crystal & functional & remark & static dielectric constant \\
\hline
amorphous B$_2$O$_3$-SiO$_2$ (molar ratio 49.3:50.7) & ML-r2SCAN & a learned potential made the glass & 3.64 \\
amorphous Al$_{0.7}$Hf$_{0.13}$Si$_{0.09}$La$_{0.08}$O$_{1.42}$N$_{0.12}$ & ML-r2SCAN & a learned potential made the glass & 11.1 \\
amorphous Hf$_{0.54}$Zn$_{0.46}$O$_{0.63}$N$_{0.61}$ & ML-r2SCAN & a learned potential made the glass & 20.9 \\
amorphous Se$_{72}$Ge$_{13}$Mo$_8$As$_7$ & ML-r2SCAN & a learned potential made the glass & 9.2 \\
amorphous Ta$_2$O$_5$-SiO$_2$ (molar ratio 38.9:61.1) & ML-r2SCAN & a learned potential made the glass & 9.8 \\
amorphous Ta28Si72 & ML-r2SCAN & a learned potential made the glass & 18.1 \\
amorphous Se$_{44}$Sb$_{23}$As$_{22}$Sc$_{11}$ & ML-r2SCAN & a learned potential made the glass & 22.3 \\
amorphous Si$_{57}$S$_{30}$Se$_{13}$ & ML-r2SCAN & a learned potential made the glass & 8.2 \\
amorphous Zr71Zn29 oxide & ML-r2SCAN & a learned potential made the glass & 22.0 \\
amorphous HfO$_2$-SrO (molar ratio 62:38) & ML-r2SCAN & a learned potential made the glass & 15.8 \\
amorphous As$_{66}$Te$_{29}$Se$_5$ & ML-r2SCAN & a learned potential made the glass & 20.6 \\
amorphous Te$_{65}$Sb$_{30}$In$_5$ & ML-r2SCAN & a learned potential made the glass & 41.8 \\
amorphous HfO$_2$-Sc$_2$O$_3$-ZrO$_2$-TiO$_2$ (molar ratio 72.2:11.1:12.2:4.4) & ML-r2SCAN & a learned potential made the glass & 20.4 \\
amorphous MgO-SiO$_2$-Al$_2$O$_3$ (molar ratio 62.8:30.9:6.4) & ML-r2SCAN & a learned potential made the glass & 8.2 \\
amorphous Si$_{0.37}$N$_{0.28}$H$_{0.35}$ (2.099 g/cc) & ML-r2SCAN & a learned potential made the glass & 6.58 \\
amorphous Ti$_{0.91}$Lu$_{0.09}$O$_{0.78}$N$_{0.78}$ & ML-r2SCAN & a learned potential made the glass & 34.8 \\